1. GdTeO4Cl (space group C2/m): ML-r²SCAN estimated VBM–CBM gap 3.12 eV
2. Cs4ZnCuO4 (space group P1): ML-r²SCAN estimated VBM–CBM gap 1.10 eV
3. GaVMoO6 (space group P-31c): ML-r2SCAN+U estimated VBM–CBM gap 0.71 eV
4. MnSn8Ru7F48 (space group Fmmm): ML-r2SCAN0 estimated VBM–CBM gap 1.77 eV